Output of a DFT surrogate for real and hypothetical materials

- AgGa4Hf3Sr3Ta3 [I4mm]: ML-DFT (r2SCAN) unscreened plasma frequency 2.88 eV
- BrNa8Tl [R3]: ML-DFT (r2SCAN) ħω_p (r²SCAN) 3.25 eV